Estimated by a model fitted to DFT

At the ML-predicted r2SCAN+rVV10 level, the Sr(111)/Sn-terminated Zr2SnC(0001) interface (remark: this method has passed no lab check, and failed one on pairs that react) shows a W_sep of 2.07 J/m^2.